Surrogate-model predictions

ML-r2SCAN+rVV10 predicts that the body-centered cubic Li (100)/cubic ScPtSb (100) interface (remark: this method failed a lab check: work of separation) has an ideal work of separation of 1.55 J m-2.

ML-r2SCAN+rVV10 predicts that the oP₁₀-CrB₄ (101)/kesterite-type Cu₂ZnSnS₄ (001) interface (remark: this method failed a lab check: work of separation) has an ideal work of separation of 1.63 J m-2.

ML-r2SCAN+rVV10 gives the α-W (100)/cubic Laves phase PrMg₂ (100) interface an ideal work of separation of 3.48 J m-2.

ML-r2SCAN+rVV10 gives the tetragonal Pd₄Se (001)/monoclinic ZrS₃ (001) interface (remark: this method failed a lab check: work of separation) an ideal work of separation of 1.19 J m-2.

ML-r2SCAN+rVV10 gives Tl (0001) in contact with PdSi (111) (remark: this method has passed no lab check, and failed one on pairs that react) an ideal work of separation of 1.38 J m-2.

ML-r2SCAN+rVV10 predicts that the rhombohedral Ni₃C (011̄2)/SnSe (100) (Pnma) interface (remark: this method failed a lab check: work of separation) has an ideal work of separation of 2.26 J m-2.

ML-r2SCAN+rVV10 gives the D019 Ti₃Al (0001)/tetragonal Sn (100) interface an ideal work of separation of 2.75 J m-2.

ML-r2SCAN+rVV10 predicts that Pm-3m LaMg(111) on R-3m KPrTe2(0001) (remark: this method failed a lab check: work of separation) has an ideal work of separation of 0.55 J m-2.

ML-r2SCAN+rVV10 gives the hexagonal YB₂ (101̄1)/cubic Laves phase LuIr₂ (110) interface an ideal work of separation of 3.5 J m-2.

ML-r2SCAN+rVV10 gives the body-centered cubic V (100)/orthorhombic V₃B₄ (112) interface an ideal work of separation of 4.71 J m-2.

ML-r2SCAN+rVV10 gives the cubic LaPd₃ (100)/tetragonal W₂B (211) interface an ideal work of separation of 4.19 J m-2.

ML-r2SCAN+rVV10 gives the tetragonal CoSn₂ (110)/tetragonal Hf₃Te₂ (001) interface an ideal work of separation of 0.43 J m-2.

ML-r2SCAN+rVV10 predicts that Sn (100) in contact with Y₂SiO₅ (001) (remark: this method failed a lab check: a work of adhesion's change between two substrates) has an ideal work of separation of 0.64 J m-2.

ML-r2SCAN+rVV10 gives the face-centered cubic Pt (110)/orthorhombic AgCuS (001) interface (remark: this method failed a lab check: work of separation) an ideal work of separation of 2.8 J m-2.

ML-r2SCAN+rVV10 gives the hexagonal Ru (101̄0)/Co2Si-type Ni₂Ge (001) interface an ideal work of separation of 4.33 J m-2.

ML-r2SCAN+rVV10 gives the hexagonal HfB₂ (101̄1)/cubic FeRh (100) interface an ideal work of separation of 5.18 J m-2.

ML-r2SCAN+rVV10 predicts that Fm-3m LiBr(110) on Cmm2 V2MoO8(010) has an ideal work of separation of 0.55 J m-2.

ML-r2SCAN+rVV10 predicts that the CaF2-type NiSi₂ (111)/hexagonal WC (101̄1) interface has an ideal work of separation of 3.31 J m-2.

ML-r2SCAN+rVV10 predicts that P63/mmc SrIn2P2(0001) on R-3m GeSb2Te4(0001) has an ideal work of separation of 1.06 J m-2.

ML-r2SCAN+rVV10 predicts that the hexagonal HfB₂ (0001)/orthorhombic LaRhO₃ (100) interface (remark: this method failed a lab check: work of separation) has an ideal work of separation of 6.11 J m-2.

ML-r2SCAN+rVV10 predicts that the tetragonal LaOBr (001)/tetragonal ThOS (001) interface has an ideal work of separation of 0.66 J m-2.

ML-r2SCAN+rVV10 predicts that P4/mcc NbTe4(110) on Cmmm Ta5B6(010) has an ideal work of separation of 1.77 J m-2.

ML-r2SCAN+rVV10 gives the hexagonal Na₃Sb (101̄0)/cubic BeS (110) interface an ideal work of separation of 0.43 J m-2.

ML-r2SCAN+rVV10 predicts that P6/mmm TaB2(10-11) on Fm-3m Co(111) has an ideal work of separation of 4.39 J m-2.

ML-r2SCAN+rVV10 gives the monoclinic CuAl (001)/trigonal IrGe₄ (101̄1) interface an ideal work of separation of 1.97 J m-2.

ML-r2SCAN+rVV10 gives the tetragonal FeNi (101)/tetragonal Mo₂N (001) interface an ideal work of separation of 3.72 J m-2.

ML-r2SCAN+rVV10 gives the tetragonal V₈N (100)/tetragonal Mo₃B₂ (100) interface an ideal work of separation of 5.73 J m-2.

ML-r2SCAN+rVV10 predicts that the cubic Laves phase YNi₂ (100)/cubic YMg (100) interface has an ideal work of separation of 2.61 J m-2.

ML-r2SCAN+rVV10 predicts that the hexagonal NbB₂ (101̄1)/orthorhombic BeSiN₂ (100) interface (remark: this method failed a lab check: work of separation) has an ideal work of separation of 2.19 J m-2.

ML-r2SCAN+rVV10 gives the zircon-type ZrSiO₄ (110)/NaCl-type KH (110) interface an ideal work of separation of 0.39 J m-2.

ML-r2SCAN+rVV10 gives P42/mnm MoO2(101) on P63/mmc MoSe2(0001) (remark: this method failed a lab check: work of separation) an ideal work of separation of 0.68 J m-2.

ML-r2SCAN+rVV10 predicts that the cubic SrHg (100)/cubic ScSe (100) interface has an ideal work of separation of 1.07 J m-2.